# Approximate values from a learned model for real and hypothetical materials

ML-DFT (r2SCAN) run on Sn₂Ca₂Co₃ (Pmmm), (001)-oriented surface finished: γ_surf = 0.71 J/m^2